ML-r2SCAN gives C<sub>14</sub>H<sub>14</sub>N<sub>2</sub>O<sub>4</sub>Zn (P-1) (at T = 300 K) an isochoric heat capacity of 1.76 MJ/(m³ K).
ML-r2SCAN+rVV10 predicts that BiAsS<sub>4</sub> (P-1) (at T = 300 K) has an isochoric heat capacity of 1.47 MJ/(m³ K).
ML-r2SCAN gives RbUO<sub>3</sub>F (P2<sub>1</sub>2<sub>1</sub>2<sub>1</sub>) (at T = 300 K) an isochoric heat capacity of 1.97 MJ/(m³ K).
ML-r2SCAN predicts that NaEuAs<sub>4</sub>O<sub>12</sub> (C2/c) (at T = 300 K) has an isochoric heat capacity of 2.26 MJ/(m³ K).